Machine-learning estimates, not calculations

Task: estimate the surrogate r²SCAN+rVV10 result for a film of bcc W (100) on Nb2B3 (111).
Answer: ideal work of separation (W_sep) 5.2 J/m²